These calculated values have been blurred a little, so none is exact

* baddeleyite-type HfO2, Ta-N pair (Ta_Hf–N_i): approximate HSE06 hybrid DFT (remark: Ta_Hf–N_i can rearrange into a lower defect; N_i can rearrange into a lower defect) binding energy (positive if they attract) (Fermi level at the host's own trapped hole's level) -0.06 eV
* beta-Si3N4 (No. 176), Hf-Si pair (Hf_Si–Si_N): approximate HSE06 hybrid DFT binding energy (positive if they attract) (Hf_Si(0) + Si_N(-1) → Hf_Si–Si_N(-1)) -0.49 eV
* 4H-SiC, Be-F pair (Be_Si–F_C): approximate HSE06 hybrid DFT binding energy (positive if they attract) (Fermi level at mid-gap) 3.59 eV
* wurtzite AlN, Ga-H pair (Ga_Al–H_i): approximate HSE06 hybrid DFT binding energy (positive if they attract) (Fermi level at the conduction band's bottom) -0.19 eV
* α-quartz SiO2 (No. 154), C-Na pair (C_O–Na_i): approximate HSE06 hybrid DFT binding energy (positive if they attract) (between neutral defects) 4.23 eV
* c-Si, C-F pair (C_Si–F_i): approximate HSE06 hybrid DFT binding energy (positive if they attract) (Fermi level at mid-gap) 0.23 eV
* MgO (Fm-3m), Na on Mg's site next to a vacancy of Mg: approximate HSE06 hybrid DFT binding energy (positive if they attract) (Na_Mg(-1) + v_Mg(-2) → Na_Mg–v_Mg(-3)) -1.18 eV
* bixbyite In2O3 (Ia-3), Ge on In's site next to Mg on In's site: approximate HSE06 hybrid DFT binding energy (positive if they attract) (Ge_In(+1) + Mg_In(-1) → Ge_In–Mg_In(0)) 0.33 eV
* Si2N2O (No. 36), Al-B pair (Al_Si–B_Si): approximate HSE06 hybrid DFT binding energy (positive if they attract) (Fermi level at the conduction band's bottom) -0.41 eV
* alpha-Al2O3 (R-3c), Ca on Al's site next to Ti on Al's site: approximate HSE06 hybrid DFT binding energy (positive if they attract) (Ca_Al(-1) + Ti_Al(0) → Ca_Al–Ti_Al(-1)) 0.47 eV
* zinc-blende GaAs (No. 216), B-Ga pair (B_Ga–Ga_As): approximate HSE06 hybrid DFT (remark: B_Ga–Ga_As(-2) can rearrange into a lower defect; B_Ga–Ga_As can rearrange into a lower defect) binding energy (positive if they attract) (B_Ga(0) + Ga_As(-2) → B_Ga–Ga_As(-2)) 0.58 eV
* zinc-blende GaSb (No. 216), Si-Zn pair (Si_Sb–Zn_Ga): approximate HSE06 hybrid DFT binding energy (positive if they attract) (Si_Sb(-1) + Zn_Ga(-1) → Si_Sb–Zn_Ga(-2)) -0.11 eV
* hexagonal BN, O-Si pair (O_N–Si_B): approximate HSE06 hybrid DFT binding energy (positive if they attract) (O_N(+1) + Si_B(-1) → O_N–Si_B(0)) 2.63 eV
* diamond-cubic Ge (Fd-3m), vacancy of Ge next to interstitial Li: approximate HSE06 hybrid DFT (remark: the atom fills the vacancy) binding energy (positive if they attract) (Fermi level at the valence band's top) 0.64 eV
* wurtzite ZnO (No. 186), vacancy-H pair (V_O–H_i): approximate HSE06 hybrid DFT (remark: the atom fills the vacancy) binding energy (positive if they attract) (between neutral defects) 0.51 eV
* Cu2O (No. 224), N-Na pair (N_O–Na_Cu): approximate HSE06 hybrid DFT binding energy (positive if they attract) (N_O(-1) + Na_Cu(0) → N_O–Na_Cu(-1)) -1.47 eV